A fitted model's guesses for known or invented materials.

ML-r2SCAN, from the Fermi surface run on Mn1 Mo1 V4 in P4/mmm, #123 finished: mean plasma energy ħω_p = 5.0 eV